Properties predicted by machine learning for real and hypothetical materials:

Ta2Cr4Ir9C3 (space group I-42m) by ML-DFT (r2SCAN) → predicted energy band gap 0.00 eV
Mo$_2$Ru$_5$AlB$_2$ (space group No. 127) by ML-DFT (r2SCAN) → predicted energy band gap 0.00 eV
RhPt$_2$Zn$_6$ (space group No. 12) by ML-DFT (r2SCAN) → predicted energy band gap 0.00 eV
Ta$_4$Rh$_8$Ga$_3$Sn (space group No. 123) by ML-DFT (r2SCAN) → predicted energy band gap 0.00 eV
Ba$_2$NiCu (space group No. 11) by ML-DFT (r2SCAN) → predicted energy band gap 0.00 eV
LiTiMo$_2$O$_7$ (space group No. 9) by ML-r2SCAN+U → predicted energy band gap 1.08 eV
NaTlSiF$_6$ (space group No. 149) by ML-DFT (r2SCAN) → predicted energy band gap 5.82 eV
Mg$_3$B$_7$O$_{13}$S (space group No. 120) by ML-DFT (r2SCAN) → predicted energy band gap 1.09 eV